Values estimated by a neural network for real and hypothetical materials (not simulated directly)

Ru (0001)/α-cristobalite-structured SiO₂ (101) interface
functional: ML-r2SCAN+rVV10 with HSE06 band edges
n-type barrier height: 3.66 eV

TiAl (101)/Bi₂O₃ (010) interface
functional: ML-r2SCAN+rVV10 with HSE06 band edges
n-type barrier height: 0.91 eV

Pd (001)/LiCl (001) interface
functional: ML-r2SCAN+rVV10 with HSE06 band edges
n-type barrier height: 4.10 eV

Os (0001)/CdF₂ (111) interface
functional: ML-r2SCAN+rVV10 with HSE06 band edges
n-type barrier height: 0.74 eV

Cu₃Au (111)/brookite-structured TiO₂ (001) interface
functional: ML-r2SCAN+rVV10 with HSE06 band edges
n-type barrier height: 0.59 eV

W (110)/Pb-terminated PbTiO₃ (100) interface
functional: ML-r2SCAN+rVV10 with HSE06 band edges
n-type barrier height: 0.67 eV

Tl (0001)/Li₃PO₄ (110) interface
functional: ML-r2SCAN+rVV10 with HSE06 band edges
n-type barrier height: 4.40 eV

Al (001)/ZrSiO₄ (100) interface
functional: ML-r2SCAN+rVV10 with HSE06 band edges
n-type barrier height: 1.48 eV

W(110) on LiYF4(112) (scheelite structure)
functional: ML-r2SCAN+rVV10 with HSE06 band edges
n-type barrier height: 3.92 eV

Sb (0001)/Sr-terminated SrZrO₃ (101) interface
functional: ML-r2SCAN+rVV10 with HSE06 band edges
n-type barrier height: 3.15 eV

Rh (111)/diamond-structured C (110) interface
functional: ML-r2SCAN+rVV10 with HSE06 band edges
n-type barrier height: 4.16 eV

RuAl(110) on BaWO4(101) (scheelite structure)
functional: ML-r2SCAN+rVV10 with HSE06 band edges
n-type barrier height: 2.20 eV

CuPd (110)/MgF₂ (100) interface
functional: ML-r2SCAN+rVV10 with HSE06 band edges
n-type barrier height: 2.96 eV

CuPd (110)/CaO (001) interface
functional: ML-r2SCAN+rVV10 with HSE06 band edges
n-type barrier height: 3.01 eV

Pb (001)/Ca-terminated CaTiO₃ (010) interface
functional: ML-r2SCAN+rVV10 with HSE06 band edges
n-type barrier height: 1.30 eV

TiAl (101)/polar orthorhombic hafnia-structured HfO₂ (110) interface
functional: ML-r2SCAN+rVV10 with HSE06 band edges
n-type barrier height: 1.84 eV